Estimated by a model fitted to DFT

Calculations on the Ca(Zr)-Zn(Zr) associate in monoclinic hafnium zirconium oxide (HfZrO₄) (space group Pc, #7) (an ordered alloy) with surrogate DFT-HSE06 (remark: shallow levels aren't counted) yield a (2-/1-) double acceptor level below the conduction band of 4.22 eV. Calculations on the Al(Hf)-O(Hf) associate in baddeleyite-type HfO₂ with ML-DFT-HSE06 (remark: shallow levels aren't counted) yield a (1-/0) acceptor level below the conduction band of 4.07 eV. With surrogate DFT-HSE06, we obtain for the Li(Ga)-Nᵢ associate in wurtzite GaN (remark: shallow levels aren't counted) a (0/1+) donor level below the conduction band of 1.81 eV. With estimated DFT-HSE06, we obtain for the Cr(Si)-N(C) associate in 3C-SiC (remark: shallow levels aren't counted) a (1+/2+) double donor level below the conduction band of 2.22 eV. Calculations on the Ta(Be)-v(Be) associate in wurtzite BeO with ML-DFT-HSE06 (remark: shallow levels aren't counted) yield a (3-/2-) triple acceptor level below the conduction band of 0.95 eV. With surrogate DFT-HSE06, we obtain for Zn on Al's site next to interstitial H in theta-Al2O3 (space group C2/m) (remark: shallow levels aren't counted) a (0/1+) donor level below the conduction band of 6.23 eV. With surrogate DFT-HSE06, we obtain for the Mg(Zr)-W(Zr) associate in monoclinic ZrO₂ (space group P2₁/c, #14) (remark: shallow levels aren't counted) a (1-/0) acceptor level below the conduction band of 1.81 eV. Calculations on Li on Si's site next to interstitial O in beta-Si3N4 (space group P63/m) with ML-estimated DFT-HSE06 (remark: shallow levels aren't counted) yield a (3-/2-) triple acceptor level below the conduction band of 2.99 eV.